Wherever a method is named below, the value is a machine-learned estimate of what it would give, not a calculation or measurement. Some random noise has been added.

For the N_Si substitutional defect at the Si(110) face beneath a layer of Ti3Ir (remark: an idealized interface), the segregation energy (best interface site versus semiconductor bulk, negative values favour pile-up) expected from ML-r2SCAN meta-GGA is -2.02 eV.
Density functional theory with ML-r2SCAN+rVV10 puts the relaxed adhesion energy (work per area to split the interface, minimized over which surface keeps the impurity) for the V(110)/HfC(110) (rock salt structure) interface with 5.5e14 atoms/cm² of S (remark: this method has passed no lab check, and failed one on pairs that react) at 3.92 J m⁻².
Estimated relaxed adhesion energy (work per area to split the interface, minimized over which surface keeps the impurity) for KBr(001) (rock salt structure) covered first with a sheet density of 5.5e14 B atoms per cm² and then with Tl(0001) (remark: not checked against measurements) (ML-r2SCAN meta-GGA): 0.1 J m⁻².
Density functional theory with ML-HSE06 hybrid DFT puts the total cluster binding energy for a vacancy with four Sb on neighbouring lattice sites in diamond-cubic germanium (remark: all defects neutral) at 5.95 eV.
The interfacial segregation energy (energy at the preferred interface site, taking the semiconductor interior as zero) that ML-r2SCAN meta-GGA assigns to a single Co interstitial at the interface between Sr5Si3 and SiGe(100) (remark: an idealized interface) is about -1.10 eV.
As for interstitial Mn at the plane of contact between LaGe and SiGe(100) (remark: an idealized interface), the energy of segregation (dopant at the optimal interface site minus dopant in the semiconductor) with ML-r2SCAN meta-GGA comes out at -1.80 eV.
In ML-HSE06 hybrid DFT, the pair binding energy for neutral defects (energy cost of separating the pair) associated with a vacancy of O next to Te on O's site in monoclinic ZrO2 (P21/c) is about 0.9 eV.
ML-HSE06 hybrid DFT | the Fe–Ga complex (Fe<sub>i</sub>–Ga<sub>Sn</sub>) in rutile SnO<sub>2</sub> | binding energy (positive if they attract) (between neutral defects) | about 2.9 eV
